A fitted model's guesses (not calculations).

Crystal, Space group, Case, Functional, Remark, Result
ScGa2Te6As, #162, -, ML-r2SCAN and r2SCAN+rVV10, -, static dielectric constant κ 25.3
lanthanum tungsten nitride, #63, -, ML-DFT-HSE06, -, electronic dielectric constant 6.97
P63/mmc BN(0001) on R-3c Al2O3(0001), -, -, ML-r2SCAN+rVV10, this method failed a lab check, work of interfacial separation 0.51 J/m²
amorphous Hf63La21Ti16 oxide, -, -, ML-r2SCAN+rVV10, a learned potential made the glass, elastic modulus (E) 124 GPa
"melt-quenched amorphous Te-Se-As-Si (39 at.% Se, 16 at.% As and 5 at.% Si, balance Te)", -, -, an ML model of a learned potential, -, dens. 4.77 g/cc
CaSi6N8, #44, -, ML-DFT-r2SCAN, -, shear modulus 103 GPa
Ag(111) on YAlO3(100) (orthorhombic perovskite structure), -, -, ML-r2SCAN+rVV10, this method failed a lab check, work of separation (WoS) 0.88 J/m²
CoWSi4, P4/mmm, "neutral Co vacancy, Co-rich", ML-DFT-r2SCAN, -, defect formation enthalpy ΔH_f 2.29 eV